# Estimates from a network trained on simulations for known or invented materials (not first-principles results)

BaGa2Pt2Sr (P-3m1) by ML-r²SCAN → K0 62 GPa
Nb3Te on InGaAs2(001) by ML-r2SCAN with HSE06 band edges (remark: this method failed a lab check) → ΦBn -0.05 eV
Er3As2Te (P-3m1), (10-12) surface by ML-r2SCAN+rVV10 → E_vac − EF 3.15 eV
film of Ca2PI(10-14) (R-3m) on CaMg2As2(0001) (P-3m1), lattice match 3 by ML-r2SCAN+rVV10 (remark: this method failed a lab check) → work per unit area to separate the interface into two free surfaces 0.84 J/m^2
Cl2IO3Y3 (Imm2) by ML-r2SCAN+rVV10 → predicted Eg 3.70 eV
film of LaRh(010) (Cmcm) on Co3O4(100) (Fd-3m) by ML-r2SCAN+rVV10 (remark: this method failed a lab check) → work per unit area to separate the interface into two free surfaces 3.66 J/m^2
C12H10Cl3O2Sb (P-1) by ML-r2SCAN+rVV10 → CBM effective mass 4.1 m₀
MnAu6Zn (Cm) by ML-r²SCAN → plasma frequency ωp 5.77 eV
CaS3Sn2 (P2_1/m) by ML-HSE → high-frequency dielectric constant ε∞ 9.2
amorphous Al50C14H24Si12 (ρ = 2.381 g/cm³) by ML-r2SCAN+rVV10 (remark: a learned potential made the glass) → energy of formation 0.06 eV atom⁻¹
Ag2Al2Nb2O23Si6Sr2 (P-1), 300 K by ML-r²SCAN → lattice contribution to thermal conductivity in the isotopically pure limit 1.32 W/m-K
β-Sc2O3/β-(In0.125Ga0.875)2O3 interface (substrate: β-Al0.75Ga1.25O3(001)) by an ML model of a dielectric-dependent hybrid+SOC (remark: this method failed a lab check) → valence band lineup (first layer measured from the second layer) 0.04 eV
Au4Sn4Th3 (I-42m), temperature: 300 by ML-r2SCAN+rVV10 → isotopically pure average lattice thermal conductivity at room temperature (r2SCAN, BTE) 2.74 W/m-K
Ag3CaTe3 (R-3), (0001) surface by ML-r²SCAN → E_vac − EF 5.64 eV
Ca4Cs4Cu3H16Na (C2/m) by ML-r²SCAN → ΔHf -0.39 eV atom⁻¹
GeO2 (germania) (I4_1/acd), missing O atom (V_{O}), under the most favorable growth conditions for the defect by ML-r2SCAN+rVV10 with HSE06 band edges (remark: further charges may be stable) → ΔHf (EF = E_VBM + Eg/2) 0.76 eV
HfMg4Rh6Zn15 (P2/c) by ML-r²SCAN → plasma frequency ωp 3.53 eV
Cr2HfPd5 (I4/mmm) by ML-r²SCAN → predicted Eg 0.00 eV
Br10CdIn2Mn (Imm2) by ML-G0W0 with spin-orbit coupling → predicted Eg 3.91 eV
S8SeTe2Ti3W (Cc) by ML-r2SCAN+rVV10 → shear modulus μ 18.5 GPa
Ga4Rh7Ir (P-1) by ML-HSE → predicted Eg 0.00 eV
Ba2Ni12P8Sb (C2) by ML-r²SCAN → K0 120 GPa
amorphous Ge40As14Te46 by ML-r2SCAN+D3 (remark: a learned potential made the glass) → predicted Eg excluding tail states 0.97 eV
BaCl8I6RbTh2Y (P1) by ML-r2SCAN+rVV10 → CBM effective mass 16.2 m₀
KNbO3/LaGa0.75Sc0.25O3 on LaScO3(001) by an ML model of a dielectric-dependent hybrid+SOC (remark: this method failed a lab check) → valence band lineup (first layer measured from the second layer) 0.26 eV
Lu2O2Sb (I4/mmm) by ML-r²SCAN → ΔHf -2.93 eV atom⁻¹
Hf3Se5Te (P31m) by ML-r2SCAN+rVV10 (remark: without LO-TO splitting) → ω_max(Γ) 230 cm-1
amorphous Si0.47La0.31Ca0.22O1.625 by ML-r2SCAN+rVV10 (remark: a learned potential made the glass) → energy of formation -3.37 eV atom⁻¹
Li7Y8TlF32 (P-1) by ML-r²SCAN → effective mass of holes 10.9 m₀
amorphous SiAlTiOxNy (Si:Al:Ti = 63:21:16, O:N = 63:37) by ML-r²SCAN (remark: a learned potential made the glass) → predicted electronic band gap taking tail states into account 1.99 eV
amorphous Ti0.48Si0.27Zn0.16Zr0.09O1.84 by ML-r2SCAN+rVV10 (remark: a learned potential made the glass) → tensile modulus 98 GPa
PdRh4Ta5 (P4/mmm) by ML-r²SCAN → shear modulus μ 88 GPa